A fitted model's guesses.

Calculations on monoclinic CsRbVBi3 (C2/m) with ML-r²SCAN+rVV10 yield a predicted band gap of 0.2 eV.
With ML-r²SCAN+U+rVV10, we obtain for triclinic Y4Mn5ZrO15 (P1) an energy of formation of -3.0 eV/atom.
With ML-r²SCAN+rVV10, we obtain for a (10-17)-oriented rhombohedral Hf5C2 surface (R-3m) a work function of 3.8 eV.
With ML-DFT (r2SCAN), we obtain for orthorhombic Rb3Tl3Zn4Ag3F25 (Imma) a mean electron mass of 3 m_e.
With ML-HSE06 with spin–orbit coupling, we obtain for the junction between Si0.125Ge0.75Sn0.125 and Si0.59375Ge0.40625 on Si0.21875Ge0.78125(001) (remark: this method failed a lab check) a hole barrier from the first layer into the second of 0.6 eV.
Calculations on hexagonal CsCa5N6 (P6_3/mmc) with ML-r²SCAN+rVV10 yield a shear modulus of 30 GPa.
With ML-DFT (r2SCAN), we obtain for a-Zr0.63Hf0.37O0.8N0.8 (remark: a learned potential made the glass) a static dielectric constant of 28.
With ML-r²SCAN+rVV10, we obtain for a-Sb28Te39Se33 (remark: a learned potential made the glass) a formation energy of 0.0 eV/atom.